Estimates only: a machine-learned model predicted what each named method would give, and no value below is a calculation or measurement. Some random noise has been added.

Turning to a single H interstitial directly beside C on the O sublattice in wurtzite ZnO, the estimated HSE06 defect-pair binding energy (all species neutral, positive for attraction) amounts to about 2.6 eV.
Within estimated HSE06, the binding energy (energy released when two neutral defects form a neutral pair) for the Zr_i defect immediately neighbouring Zn at an interstitial site in ZrO2 comes to -0.5 eV.
What does estimated HSE06 give for the defect-defect binding energy of the O monovacancy as a nearest neighbour of an interstitial Cu atom in anatase TiO2 (remark: all defects neutral)? 0.91 eV.
Based on estimated HSE06, the neutral complex binding energy for an interstitial Au atom next to Pd on the Ge sublattice in germanium is estimated at 1.1 eV.
Property: film-substrate work of separation (including relaxation, with the impurity remaining on the surface where it is more stable); system: the Co(0001)/Ta-ended tungsten carbide-type TaN(10-11) boundary decorated with H at 12.7 atoms per nm² (remark: not checked against measurements); estimated r2SCAN value: about 3.0 J/m2.
Estimated HSE06 predicts the binding energy (energy released when two neutral defects form a neutral pair) for a single Na interstitial with a single In atom replacing Ge as its nearest neighbour in SiGe (F-43m) to be about 1.47 eV.
The table lists the estimated r2SCAN segregation energy (final minus initial energy as the dopant leaves the semiconductor interior for the best interface site) for an interstitial C atom where Ni4B3 meets Si(001) (remark: an idealized interface) as -2.4 eV.
What does estimated r2SCAN give for the solute segregation energy (energy with the dopant at its preferred interface site less that with it in the semiconductor) of one Al atom in an interstitial position at the junction of Ta5Si3 and Si(111) (remark: an idealized interface)? about -1.78 eV.
We report the estimated HSE06 binding energy for the nearest-neighbour pair of the Be-on-Al substitution and the Sc_Al substitutional defect in LaAlO3 (remark: all defects neutral) as 0.8 eV.
Next is the nearest-neighbour pair of Cl substituting for O and one Hf atom in place of a host Ti atom in SrTiO3 (I4/mcm), where estimated HSE06 puts the binding energy (separated minus paired, all defects neutral) at about 0.8 eV.
System: a single Sr atom replacing Cd and a single O interstitial in adjacent positions in the zinc-blende CdTe lattice; functional: estimated HSE06; pair binding energy (energy of the isolated neutral defects minus that of the neutral pair): about 1.1 eV.
The value we adopt for the estimated HSE06 binding energy (energy released when two neutral defects form a neutral pair) of a defect pair in ZnTe (F-43m) with an interstitial Ti atom next to an interstitial Mo atom is about 1.5 eV.
For the interfacial dopant segregation energy for a substitutional In atom at the YPb2/Si(111) interface (remark: an idealized interface), the estimated r2SCAN value is -1.29 eV.
The estimated r2SCAN functional places the minimum segregation energy (interface minus semiconductor interior, at the most favourable site) for interstitial Al at the SiGe(001) face beneath a layer of MoIr3 (remark: an idealized interface) at -4.2 eV.
The segregation energy (best interface site versus semiconductor bulk, negative values favour pile-up) obtained with estimated r2SCAN for the Fe interstitial located at the Ge(110)/PdH boundary (remark: an idealized interface) is -2.22 eV.
